Estimates for ideal, clean interfaces

crystal	functional	remark	work of separation [J m-2]
cubic Xe(110) covered by cubic Cu(111)	ML-predicted r2SCAN+rVV10	this method failed a lab check: work of separation	0.24
tetragonal InGaSb2(112) [zincblende (110)] covered by SiC(110) [F-43m]	ML-predicted r2SCAN+rVV10	-	1.47
I-43m Ca4Al6O13(100) on R-3m AgScO2(01-12)	ML-predicted r2SCAN+rVV10	-	1.18
hexagonal Cr2AlC(0001) covered by orthorhombic FeAl3Si2(110)	ML-predicted r2SCAN+rVV10	-	4.29
P63mc GaN(10-10) on I41/amd TaBO4(110)	ML-predicted r2SCAN+rVV10	-	1.19
Zr-ended CaZrO3(010) with a La(001) overlayer	ML-predicted r2SCAN+rVV10	this method failed a lab check: a work of adhesion's change between two substrates	1.48
cubic TlBr(110) covered by cubic Cu15Si4(110)	ML-predicted r2SCAN+rVV10	this method failed a lab check: work of separation	0.94
I4/mmm In(001) on Pnma NiSi(011)	ML-predicted r2SCAN+rVV10	-	1.71
orthorhombic PdSe2(001) covered by tetragonal Ba2Nb5O9(001)	ML-predicted r2SCAN+rVV10	this method failed a lab check: work of separation	1.32
Fm-3m Co(111) on Pbcm PbO(100)	ML-predicted r2SCAN+rVV10	this method failed a lab check: work of separation	0.93
cubic KBr(100) covered by tetragonal PaAs2(001)	ML-predicted r2SCAN+rVV10	this method failed a lab check: work of separation	0.3
cubic CoAl(100) covered by trigonal IrGe4(10-10)	ML-predicted r2SCAN+rVV10	-	4.42
orthorhombic Ba3GeO(010) covered by tetragonal Mn2Au(001)	ML-predicted r2SCAN+rVV10	this method failed a lab check: work of separation	1.12
cubic HfRu(100) covered by tetragonal WSi2(001)	ML-predicted r2SCAN+rVV10	-	5.61
orthorhombic AlInN2(100) [wurtzite (11-20)] covered by tetragonal LaOF(100)	ML-predicted r2SCAN+rVV10	-	1.53
Pm-3m PaIr3(100) on Fm-3m KH(100)	ML-predicted r2SCAN+rVV10	this method failed a lab check: work of separation	1.9
trigonal AgScSe2(10-10) covered by trigonal SnSe2(0001)	ML-predicted r2SCAN+rVV10	-	0.25
Pm-3m MgAu(111) on Pm-3m SrTiO3(110)	ML-predicted r2SCAN+rVV10	this method failed a lab check: work of separation	1.13
Ti-ended CaTiO3(010) with a Be(0001) overlayer	ML-predicted r2SCAN+rVV10	this method failed a lab check: a work of adhesion's change between two substrates	1.55
trigonal TiSe2(0001) covered by tetragonal FePt(001)	ML-predicted r2SCAN+rVV10	-	1.61
Tl(0001) on YVO4(100) (zircon structure)	ML-predicted r2SCAN+rVV10	this method failed a lab check: a work of adhesion's change between two substrates	0.47
cubic V3Si(111) covered by rhombohedral Zr3O(0001)	ML-predicted r2SCAN+rVV10	-	4.47
Li2CO3(001) with a Ru(0001) overlayer	ML-predicted r2SCAN+rVV10	this method failed a lab check: a work of adhesion's change between two substrates	0.46
I4/m Ga2Te5(100) on P63/mmc InSe(0001)	ML-predicted r2SCAN+rVV10	-	0.19